Formula & Functional & Remark & Interfacial work of separation [J/m^2] \\
\hline
ZrO2-terminated cubic perovskite-structured BaZrO3(001)/Zn(0001) interface & ML-r2SCAN+rVV10 & this method failed a lab check & 0.78 \\
molybdenum disilicide-structured MoSi2(101)/W(110) interface & ML-r2SCAN+rVV10 & this method failed a lab check & 4.72 \\
Fe(110) on V-ended V2AlC(0001) (211 MAX structure) & ML-r2SCAN+rVV10 & this method failed a lab check & 5.27 \\
rock salt-structured NaF(001)/Ni(111) interface & ML-r2SCAN+rVV10 & this method failed a lab check & 0.42 \\
anti-CdI2-structured Nb2C(0001)/Au(001) interface & ML-r2SCAN+rVV10 & this method failed a lab check & 4.20 \\
ilmenite-structured MgTiO3(0001)/In(101) interface & ML-r2SCAN+rVV10 & this method failed a lab check & 0.66 \\
K(110) on TiO2(101) (rutile structure) & ML-r2SCAN+rVV10 & this method failed a lab check & 1.00 \\
fluorite-structured CeO2(111)/Cu(111) interface & ML-r2SCAN+rVV10 & this method failed a lab check & 1.27 \\
CuZn(110) on Mo-ended MoC(0001) (tungsten carbide structure) & ML-r2SCAN+rVV10 & this method failed a lab check & 3.81 \\
TiO2-terminated cubic perovskite-structured SrTiO3(001)/Al3Sc(111) interface & ML-r2SCAN+rVV10 & this method failed a lab check & 1.53 \\
Sn-terminated 211 MAX-structured Zr2SnC(0001)/NiAl(110) interface & ML-r2SCAN+rVV10 & this method failed a lab check & 2.29 \\
antifluorite-structured Li2O(110)/Pb(001) interface & ML-r2SCAN+rVV10 & this method failed a lab check & 0.48 \\
CuAl2-structured Ta2Si(112)/Ag(001) interface & ML-r2SCAN+rVV10 & this method failed a lab check & 2.60 \\
scheelite-structured PbWO4(101)/Cu(111) interface & ML-r2SCAN+rVV10 & this method failed a lab check & 0.61 \\
thortveitite-structured Sc2Si2O7(111)/Cd(0001) interface & ML-r2SCAN+rVV10 & this method failed a lab check & 0.45 \\
Ir(001) on SrMoO3(110) (cubic perovskite structure) & ML-r2SCAN+rVV10 & this method failed a lab check & 2.75 \\
cubic perovskite-structured SrVO3(110)/Sb(0001) interface & ML-r2SCAN+rVV10 & this method failed a lab check & 0.39 \\
anti-CdI2-structured Nb2C(01−11)/Au(001) interface & ML-r2SCAN+rVV10 & this method failed a lab check & 3.18 \\
Al2O3(100) (β-gallia type)/CuZn(110) interface & ML-r2SCAN+rVV10 & this method failed a lab check & 0.45 \\
Mo(110) on SiC(110) (zinc blende structure) & ML-r2SCAN+rVV10 & this method failed a lab check & 4.13 \\
calcium hexaboride-structured LaB6(111)/Nb(110) interface & ML-r2SCAN+rVV10 & this method failed a lab check & 3.15 \\
Pd(111) on C-ended Ti3AlC(001) (antiperovskite structure) & ML-r2SCAN+rVV10 & this method failed a lab check & 4.39 \\
orthorhombic perovskite-structured SrHfO3(001)/Sn(100) interface & ML-r2SCAN+rVV10 & this method failed a lab check & 0.83 \\
Pb(001) on Ti-ended Ti2SnC(0001) (211 MAX structure) & ML-r2SCAN+rVV10 & this method failed a lab check & 2.67 \\
Sr-terminated cubic perovskite-structured SrMoO3(001)/Ag(001) interface & ML-r2SCAN+rVV10 & this method failed a lab check & 1.03 \\
Al2O3(01−12) (corundum type)/Cu3Au(111) interface & ML-r2SCAN+rVV10 & this method failed a lab check & 1.07 \\
Pd(001) on TiSi2(001) (C54 structure) & ML-r2SCAN+rVV10 & this method failed a lab check & 4.78 \\
VSi-terminated A15-structured V3Si(001)/Al(001) interface & ML-r2SCAN+rVV10 & this method failed a lab check & 3.41 \\
ThH2-structured Pt2Si(101)/TiAl(101) interface & ML-r2SCAN+rVV10 & this method failed a lab check & 3.51 \\
Zr-terminated aluminium diboride-structured ZrB2(0001)/Rh(001) interface & ML-r2SCAN+rVV10 & this method failed a lab check & 6.07 \\
Ti(0001) on Li2O(111) (antifluorite structure) & ML-r2SCAN+rVV10 & this method failed a lab check & 1.04 \\
ZrO2-terminated cubic perovskite-structured BaZrO3(001)/Pb(001) interface & ML-r2SCAN+rVV10 & this method failed a lab check & 0.50 \\